Properties predicted by machine learning for possibly hypothetical materials (not simulated directly)

MoZr on amorphous HfSiO4 by ML-r²SCAN (remark: a learned potential made the glass; this method failed a lab check) => effective work function 3.94 eV
Au2Ga/α-Ga2O3 (0001) contact by ML-r2SCAN with HSE06 band edges (remark: this method failed a lab check) => electron barrier height 1.11 eV